Estimated by a model fitted to DFT

Task: estimate the estimated HSE06 hybrid DFT result for the iron–manganese complex (Fe_i–Mn_Hf) in monoclinic HfO2 in P21/c, No. 14 (remark: shallow levels aren't counted).
Answer: transition level below conduction band (0/-1) 2.74 eV

Task: estimate the ML-predicted r2SCAN meta-GGA result for In migration by the vacancy mechanism in SiC in P63mc (4H, on C's site, paired with a vacancy of C, charge +3).
Answer: migration barrier 5.59 eV

Q: What does ML-HSE06 hybrid DFT give for the selenium–aluminum complex (Se_O–Al_Y) in cubic Y2O3 in Ia-3, No. 206 (remark: shallow levels aren't counted)?
A: The transition level above valence band (+4/+2) is 0.88 eV.

Task: estimate the ML-HSE06 hybrid DFT result for Ga on Si's site next to Re on Si's site in α-quartz SiO2 in P3221 (remark: shallow levels aren't counted).
Answer: transition level below conduction band (+2/+1) 6.46 eV

Task: estimate the ML-HSE06 hybrid DFT result for the iron–fluorine complex (Fe_i–F_O) in monoclinic HfZrO4 in Pc, No. 7 (modeled as an ordered alloy).
Answer: binding energy (positive if they attract) (F_O(0) + Fe_i(-1) → F_O–Fe_i(-1)) 0.68 eV

Q: What does ML-predicted HSE06 hybrid DFT give for Ga on Al's site next to Re on Al's site in wurtzite AlN in P63mc (remark: shallow levels aren't counted)?
A: The transition level above valence band (0/-1) is 4.56 eV.

Q: What does ML-predicted HSE06 hybrid DFT give for S on N's site next to Y on Ga's site in wurtzite GaN in P63mc?
A: The binding energy (positive if they attract) (between neutral defects) is -0.15 eV.

Task: estimate the ML-predicted HSE06 hybrid DFT result for Sb_i diffusion in bixbyite Sc2O3 (q=+3).
Answer: migration barrier 1.87 eV

Task: estimate the ML-predicted HSE06 hybrid DFT result for the sulfur–fluorine complex (S_O–F_O) in hexagonal La2O3.
Answer: binding energy (positive if they attract) (between neutral defects) 0.22 eV

Task: estimate the surrogate HSE06 hybrid DFT result for the vacancy–tin complex (V_Si–Sn_Si) in beta-Si3N4.
Answer: binding energy (positive if they attract) (Sn_Si(0) + v_Si(-4) → Sn_Si–v_Si(-4)) 0.65 eV

Q: What does ML-HSE06 hybrid DFT give for Nb on In's site next to Sn on In's site in InGaZnO4 in P2/m (an ordered alloy)?
A: The binding energy (positive if they attract) (Nb_In(+2) + Sn_In(+1) → Nb_In–Sn_In(+3)) is -0.57 eV.

Q: What does ML-predicted HSE06 hybrid DFT give for the manganese–aluminum complex (Mn_i–Al_Si) in diamond cubic Si?
A: The binding energy (positive if they attract) (Al_Si(-1) + Mn_i(+2) → Al_Si–Mn_i(+1)) is 1.2 eV.

Task: estimate the ML-estimated HSE06 hybrid DFT result for the silicon–antimony complex (Si_As–Sb_Al) in zinc-blende AlAs.
Answer: binding energy (positive if they attract) (Sb_Al(+2) + Si_As(-1) → Sb_Al–Si_As(+1)) 1.2 eV

Task: estimate the ML-HSE06 hybrid DFT result for the iron–chlorine complex (Fe_Mo–Cl_S) in 2H-MoS2.
Answer: binding energy (positive if they attract) (Fermi level at the valence band's top) 0.11 eV

Task: estimate the surrogate HSE06 hybrid DFT result for the chromium–indium complex (Cr_i–In_C) in cubic diamond (C).
Answer: binding energy (positive if they attract) (In_C(-1) + Cr_i(+2) → In_C–Cr_i(+1)) 3.57 eV

Q: What does ML-HSE06 hybrid DFT give for the chlorine–antimony complex (Cl_i–Sb_B) in cubic BAs in F-43m, No. 216?
A: The binding energy (positive if they attract) (Fermi level at the conduction band's bottom) is 0.54 eV.

Task: estimate the ML-estimated HSE06 hybrid DFT result for the tungsten–lutetium complex (W_Zr–Lu_Zr) in monoclinic ZrO2 (remark: shallow levels aren't counted).
Answer: transition level below conduction band (-1/-2) 0.19 eV

Q: What does ML-predicted HSE06 hybrid DFT give for In on Hf's site next to Mn on Si's site in HfSiO4 in I41/amd (remark: shallow levels aren't counted)?
A: The transition level above valence band (-1/-2) is 3.42 eV.

Q: What does ML-predicted HSE06 hybrid DFT give for Co_i diffusion in rutile GeO2 (q=+2)?
A: The migration barrier is 0.47 eV.

Task: estimate the ML-estimated HSE06 hybrid DFT result for the fluorine–tellurium complex (F_i–Te_O) in cubic In2O3.
Answer: binding energy (positive if they attract) (between neutral defects) 1 eV

Q: What does ML-estimated HSE06 hybrid DFT give for Ta on Ti's site next to interstitial N in rutile TiO2 in P42/mnm?
A: The binding energy (positive if they attract) (Ta_Ti(+1) + N_i(+1) → Ta_Ti–N_i(+2)) is 0.02 eV.

Q: What does ML-predicted HSE06 hybrid DFT give for the sodium–indium complex (Na_i–In_W) in 2H-WSe2 (remark: shallow levels aren't counted)?
A: The transition level below conduction band (0/-1) is 1.19 eV.

Task: estimate the ML-predicted HSE06 hybrid DFT result for the potassium–germanium complex (K_i–Ge_Zn) in zinc-blende ZnS.
Answer: binding energy (positive if they attract) (Ge_Zn(0) + K_i(+1) → Ge_Zn–K_i(+1)) 0.36 eV

Task: estimate the estimated r2SCAN meta-GGA result for Ni migration by the interstitial mechanism in Al2O3 in C2/m (θ-phase, charge +1).
Answer: migration barrier 0.16 eV

Task: estimate the ML-estimated HSE06 hybrid DFT result for the oxygen–lutetium complex (O_N–Lu_Si) in orthorhombic Si2N2O in Cmc21, No. 36.
Answer: binding energy (positive if they attract) (Fermi level at the valence band's top) 0.98 eV

Q: What does surrogate HSE06 hybrid DFT give for the yttrium–gallium complex (Y_Be–Ga_Be) in wurtzite BeO in P63mc, No. 186?
A: The binding energy (positive if they attract) (Fermi level at the conduction band's bottom) is 0.6 eV.

Task: estimate the surrogate HSE06 hybrid DFT result for the oxygen–lithium complex (O_i–Li_Ga) in beta-Ga2O3 in C2/m, No. 12.
Answer: binding energy (positive if they attract) (Fermi level at mid-gap) 1.12 eV

Task: estimate the ML-estimated HSE06 hybrid DFT result for the fluorine–cadmium complex (F_i–Cd_Zn) in zincite (ZnO) (remark: shallow levels aren't counted).
Answer: transition level below conduction band (0/-1) 1.75 eV

Q: What does estimated HSE06 hybrid DFT give for the titanium–sulfur complex (Ti_B–S_N) in cubic BN (remark: shallow levels aren't counted)?
A: The transition level above valence band (+2/+1) is 2.56 eV.